Estimates, from a fitted model

# ML-estimated bandgap [eV]; ML-estimated Debye characteristic temperature [K]
Ca1.95Ba0.05SSe is 4.03 357
Lu<sub>0.76</sub>Tm<sub>0.24</sub>VO<sub>4</sub> is 3.66 409
Rb2.92Zr0.08As is 0.76 132
Cs<sub>2</sub>SnI<sub>3.4</sub>In<sub>0.6</sub>Br<sub>2</sub> is 1.58 113
Cu<sub>0.3</sub>Mg<sub>0.7</sub>WO<sub>4</sub> is 2.67 428
tetragonal Cu<sub>2</sub>K<sub>2</sub>Se<sub>4</sub>Ti [P4<sub>2</sub>/mcm, tetragonal] is 1.76 214
As0.8P0.2 is 0.36 242
KPrRh<sub>2</sub>S<sub>5</sub> is 1.04 278